Cu6Si4Ge3Sb10 (space group I-4m2) | ML-r²SCAN | B0 64 GPa
GaGeAs glass (atomic ratio Ga:Ge:As = 14:67:19) | an ML model of a learned potential | ρ_mass 4.9 g/cm³